Neither calculated nor measured, every value below is a machine-learned model's estimate of what the named method would find. Some random noise has been added.

The value we adopt for the estimated DFT-HSE06 neutral-pair binding energy (positive when the pair is more stable than its separate neutral parts) of a vacancy left by a missing S atom and an adsorbed Co atom side by side in ML MoS₂ is 2.3 eV.
Modelling a pair made of an interstitial chromium atom and a manganese dopant on a germanium site in zinc-blende SiGe (ordered alloy phase) with estimated DFT-HSE06, one finds that the Eb (neutral pair from neutral constituents, positive means attraction) is 2.4 eV.
For an overlayer of NiAl(110) on Hf-terminated SrHfO₃(101) with H at a coverage of 0.67 ML at the buried interface (remark: this method failed a lab check: a work of adhesion's change between two substrates), the work of separation (relaxed separated slabs minus the joined interface, per unit area, with the impurity on its preferred side) expected from estimated r2SCAN+rVV10 is about 0.93 J/m².
In the case of the complex formed when an extra Zr atom between lattice sites joins the Be3V complex in Si, the interstitial trapping energy (energy before capture minus energy after, neutral charge states throughout) from estimated DFT-HSE06 is 2.69 eV.
Estimated DFT-HSE06 | a vacancy of S next to interstitial Au in 2H-WS2 (P63/mmc) | E_bind (neutral pair from neutral constituents, energy cost of separating the pair) | 2.45 eV
Within estimated DFT-HSE06, the total cluster binding energy for the Zn2In2V complex in diamond-cubic Ge (Fd-3m) (remark: all defects neutral) comes to 3.95 eV.
